Properties predicted by machine learning for real and hypothetical materials.

Y6OsBr10 (No. 2) was studied in ML-r2SCAN+rVV10, where its hole mass equals 2.08 m_e. CsMnInF6 (No. 74) was studied in ML-r2SCAN+U, where its hole mass equals 7.1 m_e.